Values estimated by a neural network for possibly hypothetical materials.

* monoclinic K2TeCl6 (010) surface: ML-r2SCAN+rVV10 surface energy per unit area 0.18 J/m²
* La4MnGa12 (110) surface (Im-3m): ML-DFT (PBEsol) surface energy per unit area 1.11 J/m²
* Zr6P2Se3S3 (Pm), (001) surface: ML-r2SCAN+rVV10 surface energy per unit area 0.43 J/m²
* VFe4Y (101) surface (P4/mmm): ML-DFT (r2SCAN) surface energy per unit area 1.98 J/m²
* Sr4TaGeO8 (I41md), (110) surface: ML-DFT (r2SCAN) surface energy per unit area 0.71 J/m²
* TiTa3C2 (100) surface (P2_1/c): ML-DFT (r2SCAN) surface energy per unit area 2.92 J/m²
* HfPrMnIrB2 (100) surface (P2_1/m): ML-r2SCAN+rVV10 surface energy per unit area 1.94 J/m²
* Ca3In2WO9 (0001) surface (P-3m1): ML-DFT (r2SCAN) surface energy per unit area 1.03 J/m²
* HgCdS2 (001) surface (I-42d): ML-r2SCAN+rVV10 surface energy per unit area 0.48 J/m²
* MnNi2Ga8 (310) surface (Cmmm): ML-DFT (r2SCAN) surface energy per unit area 0.98 J/m²
* KInAl2Cl8 (1-11) surface (P-1): ML-r2SCAN+rVV10 surface energy per unit area 0.15 J/m²
* ScAlN2 (010) surface (Pna2_1): ML-DFT (r2SCAN) surface energy per unit area 1.86 J/m²
* BiGd3S6 (R3), (01-12) surface: ML-DFT (r2SCAN) surface energy per unit area 0.54 J/m²
* BaTiO3 (Pm-3m), (211) surface: ML-r2SCAN+rVV10 surface energy per unit area 1.29 J/m²
* Mg4PS2Br (110) surface (Pc): ML-DFT (r2SCAN) surface energy per unit area 0.54 J/m²
* U3Co8Ni5 (R3m), (01-18) surface: ML-DFT (r2SCAN) surface energy per unit area 2.13 J/m²
* Mg8Hg4Zn4TeS15 (311) surface (Cm): ML-DFT (r2SCAN) surface energy per unit area 0.48 J/m²
* NpHfN2Te (20-1) surface (P2_1/m): ML-DFT (r2SCAN) surface energy per unit area 0.74 J/m²
* Lu3YN4 (10-12) surface (P6_3/mmc): ML-DFT (r2SCAN) surface energy per unit area 1.80 J/m²
* NaCaLaF6 (01-11) surface (P3): ML-DFT (r2SCAN) surface energy per unit area 0.64 J/m²
* ScFeO2 (101) surface (P4/mmm): ML-DFT (r2SCAN) surface energy per unit area 1.08 J/m²
* W2Mo3Si3 (100) surface (Ibam): ML-DFT (r2SCAN) surface energy per unit area 2.51 J/m²
* Nb4As3Ta (20-23) surface (P6_3/mmc): ML-DFT (r2SCAN) surface energy per unit area 1.92 J/m²
* LuVO4 (100) surface (P2_1/c): ML-DFT (r2SCAN) surface energy per unit area 0.68 J/m²